## SrZn3F8 in Cm
ML-r²SCAN results
remark: without LO-TO splitting
highest optical phonon frequency at Γ: 518 cm^-1

## rhombohedral RbBiSe2 in R-3m, rhombohedral
ML-r2SCAN+rVV10 results
remark: without LO-TO splitting
highest optical phonon frequency at Γ: 160 cm^-1

## rhombohedral FeTa3(PO4)6 in R3, rhombohedral
ML-PBEsol+U results
remark: without LO-TO splitting
highest optical phonon frequency at Γ: 1283 cm^-1

## cubic LiSrH3 in Pm-3m, cubic
ML-r²SCAN results
remark: without LO-TO splitting
highest optical phonon frequency at Γ: 1084 cm^-1

## hexagonal Cr8Br21Cl3 in P63/mcm, hexagonal
ML-r2SCAN+U+rVV10 results
remark: without LO-TO splitting
highest optical phonon frequency at Γ: 348 cm^-1

## triclinic Ca5SnSi2O8I4 in P1, triclinic
ML-r²SCAN results
remark: without LO-TO splitting
highest optical phonon frequency at Γ: 1002 cm^-1

## tetragonal LiAgGa2S4 in I-4, tetragonal
ML-r²SCAN results
remark: without LO-TO splitting
highest optical phonon frequency at Γ: 398 cm^-1

## cubic Zr4Ni2Mg in Fd-3m, cubic
ML-r²SCAN results
remark: without LO-TO splitting
highest optical phonon frequency at Γ: 263 cm^-1

## trigonal TiP2Pb2O8 in P3121, trigonal
ML-r2SCAN0 results
remark: without LO-TO splitting
highest optical phonon frequency at Γ: 1149 cm^-1

## hexagonal YPt2B in P6222, hexagonal
ML-r²SCAN results
remark: without LO-TO splitting
highest optical phonon frequency at Γ: 686 cm^-1

## monoclinic Ca2Ge2AsP3 in C2, monoclinic
ML-r2SCANh results
remark: without LO-TO splitting
highest optical phonon frequency at Γ: 390 cm^-1

## tetragonal Zn2PtO4 in P4322, tetragonal
ML-r²SCAN results
remark: without LO-TO splitting
highest optical phonon frequency at Γ: 658 cm^-1

## orthorhombic K2AlF5·H2O in Cmcm, orthorhombic
ML-r²SCAN results
remark: without LO-TO splitting
highest optical phonon frequency at Γ: 3643 cm^-1

## monoclinic LiCa2SiN3 in P21/c, monoclinic
ML-r²SCAN results
remark: without LO-TO splitting
highest optical phonon frequency at Γ: 901 cm^-1

## tetragonal Zr2ScGe2Pt9S2 in P4/mmm, tetragonal
ML-r²SCAN results
remark: without LO-TO splitting
highest optical phonon frequency at Γ: 324 cm^-1

## monoclinic BeSi2O5 in P2/c, monoclinic
ML-r²SCAN results
remark: without LO-TO splitting
highest optical phonon frequency at Γ: 1247 cm^-1

## monoclinic Sc3Fe2Sn4 in C2/m, monoclinic
ML-r²SCAN results
remark: without LO-TO splitting
highest optical phonon frequency at Γ: 252 cm^-1

## orthorhombic Ag3Pd4Ge4 in Immm, orthorhombic
ML-r²SCAN results
remark: without LO-TO splitting
highest optical phonon frequency at Γ: 230 cm^-1

## tetragonal EuHBr in P4/nmm, tetragonal
ML-r²SCAN results
remark: without LO-TO splitting
highest optical phonon frequency at Γ: 940 cm^-1

## orthorhombic LaScSe3 in Pnma, orthorhombic
ML-r²SCAN results
remark: without LO-TO splitting
highest optical phonon frequency at Γ: 275 cm^-1

## monoclinic Fe3Ge2S8 in P21/c, monoclinic
ML-r2SCAN+U results
remark: without LO-TO splitting
highest optical phonon frequency at Γ: 434 cm^-1

## Na14Cd3Sb4O20 in P1
ML-r²SCAN results
remark: without LO-TO splitting
highest optical phonon frequency at Γ: 664 cm^-1

## monoclinic BiGdO3 in C2/c, monoclinic
ML-r2SCAN+U results
remark: without LO-TO splitting
highest optical phonon frequency at Γ: 630 cm^-1

## Na2Zn2TeS2 in P-1
ML-r2SCAN+rVV10 results
remark: without LO-TO splitting
highest optical phonon frequency at Γ: 337 cm^-1

## trigonal BaNiTaO6 in P312, trigonal
ML-r2SCAN+U results
remark: without LO-TO splitting
highest optical phonon frequency at Γ: 742 cm^-1

## orthorhombic CsBePO4 in Pna21, orthorhombic
ML-r²SCAN results
remark: without LO-TO splitting
highest optical phonon frequency at Γ: 1183 cm^-1

## SeBi12O20 in I23
ML-r2SCANh results
remark: without LO-TO splitting
highest optical phonon frequency at Γ: 709 cm^-1

## cubic TiMnRhSn in F-43m, cubic
ML-r²SCAN results
remark: without LO-TO splitting
highest optical phonon frequency at Γ: 225 cm^-1

## MgIn2O4 in Fd-3m
ML-r²SCAN results
remark: without LO-TO splitting
highest optical phonon frequency at Γ: 612 cm^-1

## monoclinic K2Li2ZrSe4 in C2/m, monoclinic
ML-r²SCAN results
remark: without LO-TO splitting
highest optical phonon frequency at Γ: 382 cm^-1

## tetragonal Ti2Fe in I4/mcm, tetragonal
ML-r²SCAN results
remark: without LO-TO splitting
highest optical phonon frequency at Γ: 296 cm^-1

## cubic Cs2PbCl6 in Fm-3m, cubic
ML-r2SCAN+rVV10 results
remark: without LO-TO splitting
highest optical phonon frequency at Γ: 272 cm^-1